Machine-learning estimates, not calculations

With surrogate HSE06, we obtain for Mo on the Hf sublattice immediately neighbouring a single Si atom replacing Hf in baddeleyite-type HfO2 a binding energy (attraction positive) for Mo_Hf(-1) + Si_Hf(0) → Mo_Hf–Si_Hf(-1) of 0.15 eV.